Estimated by a model fitted to DFT

- zinc-blende BAs, zirconium diffusing interstitially, charge state 0: surrogate DFT-r2SCAN migration barrier 2.67 eV
- Ge, defect pair of substitutional phosphorus and substitutional ruthenium: estimated DFT-HSE06 binding energy (positive if they attract) (Fermi level at the conduction band's bottom) 0.44 eV
- 2H-MoS2 (P6_3/mmc), defect pair of a sodium substitutional on molybdenum and a phosphorus substitutional on molybdenum: surrogate DFT-HSE06 (remark: shallow levels aren't counted) transition level above valence band (0/-1) 0.08 eV
- θ-Al2O3, arsenic–vacancy pair moving on the aluminum sublattice, charge state -1: ML-DFT-HSE06 migration barrier 3.43 eV
- monoclinic HfO2, ruthenium diffusing interstitially, charge state +1: ML-DFT-HSE06 migration barrier 3.18 eV
- TiO2 (P42/mnm), H migration by the interstitial mechanism, rutile, charge -1: ML-DFT-r2SCAN migration barrier 0.8 eV
- Si, defect pair of an interstitial cobalt atom and an interstitial cobalt atom: ML-estimated DFT-HSE06 binding energy (positive if they attract) (between neutral defects) 0.52 eV
- α-quartz GeO2 (P3121), As on O's site next to interstitial Mn: surrogate DFT-HSE06 binding energy (positive if they attract) (As_O(+2) + Mn_i(+2) → As_O–Mn_i(+4)) -0.88 eV
- GaN, defect pair of a cadmium substitutional on gallium and a tellurium substitutional on nitrogen: ML-DFT-HSE06 binding energy (positive if they attract) (Cd_Ga(+1) + Te_N(+2) → Cd_Ga–Te_N(+3)) 1.34 eV
- SiC (P63mc), Sr migration by the vacancy mechanism, 4H, on C's site, paired with a vacancy of C, charge 0: surrogate DFT-HSE06 migration barrier 4.47 eV
- Si2N2O (Cmc2_1), defect pair of a carbon substitutional on oxygen and a calcium substitutional on silicon: ML-DFT-HSE06 (remark: shallow levels aren't counted) transition level above valence band (-3/-4) 4.98 eV
- beta-Ga2O3 (C2/m), defect pair of an iron substitutional on gallium and an yttrium substitutional on gallium: ML-estimated DFT-HSE06 binding energy (positive if they attract) (Fermi level at the conduction band's bottom) 0.12 eV